We used a machine-learned model to estimate what the named method would give for every value below; these are not calculations or measurements. Some random noise has been added.

As for a single Cl interstitial directly beside the Cr_W substitutional defect in bulk 2H-WS2, the complex binding energy (sum of the two neutral formation energies minus that of the neutral pair) with surrogate HSE06 comes out at 0.67 eV.
Within the surrogate HSE06 approximation, the pairwise binding energy for zinc-blende InP with the Au_i defect sitting right next to the C-on-P substitution (remark: all defects neutral) takes the value 1.1 eV.
The predicted pair binding energy (neutral charge states, negative if unbound) for an empty Sn lattice site in the first coordination shell of Mg at a site normally held by Sn in litharge-type SnO, using surrogate HSE06, is about 0.5 eV.
For a system consisting of a defect pair in ZnS with an extra Li atom between lattice sites next to substitutional Te on the S site, the surrogate HSE06 defect binding energy (pair and separate parts all uncharged, positive means bound) is about 0.48 eV.
The surrogate HSE06 prediction for the pair stabilization energy (energy saved by combining two neutral defects into a neutral complex) of the nearest-neighbour configuration of a single Ca atom replacing Al and the O_As substitutional defect in zinc-blende AlAs is 3.3 eV.
